Learned estimates of DFT results for known or invented materials (not first-principles results):

ML-r²SCAN predicts that Y2GeO5 in Pnma, #62 has an electron Fröhlich parameter α_e of 1.81.

ML-r²SCAN predicts that Y2TiO5 in C2/c has an electron Fröhlich parameter α_e of 5.7.

ML-r²SCAN gives MnNb2O6 in P31c, #159 an electron Fröhlich parameter α_e of 4.1.

ML-r2SCAN+rVV10 and r2SCAN gives Al2In2Sb2AsP in P21/c, #14 an electron Fröhlich parameter α_e of 0.114.

ML-r²SCAN predicts that NaP4N7 in Pnma has an electron Fröhlich parameter α_e of 1.76.

ML-r2SCAN+rVV10 and r2SCAN predicts that In7AlAs8 in F-43m, #216 has an electron Fröhlich parameter α_e of 0.065.

ML-r²SCAN gives ScNb3O9 in P21, #4 an electron Fröhlich parameter α_e of 2.72.

ML-r²SCAN predicts that CsLaCdO3 in P1 has an electron Fröhlich parameter α_e of 2.60.

ML-r²SCAN gives Na2CeTh4Bi2S6O10 in P-4 an electron Fröhlich parameter α_e of 6.6.

ML-r2SCAN+rVV10 and r2SCAN predicts that Zn2Sn2SbP3 in C2, #5 has an electron Fröhlich parameter α_e of 0.062.

ML-r²SCAN gives La2Si2ON4 in P21, #4 an electron Fröhlich parameter α_e of 3.04.

ML-r²SCAN gives Y6Cd8Te11S6 in Cc, #9 an electron Fröhlich parameter α_e of 1.28.